Machine-learning estimates, not calculations

Compound & System & Method & Binding energy for all-neutral constituents [eV] \\
\hline
Hf0.5Zr0.5O2 in hafnia's polar orthorhombic form, with Hf and Zr in alternate (001) planes & first-neighbour pair formed by Ge occupying one Hf site and a single Ti atom replacing Hf & ML-predicted HSE06 & 0.23 \\